Estimated by a model fitted to DFT

compound, theory, ideal work of separation (W_sep) [J/m²]
film of tetragonal Mo2B(001) on B2 HoHg(100), estimated r2SCAN+rVV10, 3.58